{"formula": "AgIrS₂", "sg": "P6₃/mmc", "case": "absolute temperature 300 K", "xc": "ML-DFT (r2SCAN)", "κ_lat without phonon-isotope scattering [W/m·K]": 25}
{"formula": "Ta₃Tl–a-ZrO₂ interface, with 7 O/nm² at the interface", "xc": "ML-DFT (r2SCAN)", "remark": "a learned potential made the glass", "work of adhesion Wad for rigid separation [J/m^2]": 2.6}
{"formula": "CaYTe₂(101̄4) surface", "sg": "R3̄m", "xc": "ML-r²SCAN+rVV10", "surface formation energy [J/m^2]": 0.5}
{"formula": "Y₈P₃NPo₄", "sg": "R3̄m", "xc": "ML-DFT (r2SCAN)", "ωp [eV]": 2.7}
{"formula": "Pd₆Cu₅Zn", "sg": "Cmmm", "xc": "ML-DFT (r2SCAN)", "formation energy [eV/atom]": -0.2}
{"formula": "La₂Be₃₁Si₂", "sg": "P6̄", "case": "neutral v_La defect, lanthanum-rich environment", "xc": "ML-DFT (r2SCAN)", "formation energy E_f [eV]": 4.1}
{"formula": "Zr (zirconium)", "sg": "P6₃/mmc", "case": "Zn as a dilute alloying solute", "xc": "ML-DFT (r2SCAN)", "heat of solution with respect to the pure elemental solute [eV]": -0.1}
{"formula": "BaZn2(VO4)2", "sg": "P21/c", "case": "Co on V's site", "xc": "ML-r²SCAN with HSE06 band edges", "remark": "further charges may be stable", "acceptor ionization energy (−1/0) [eV]": 2.5}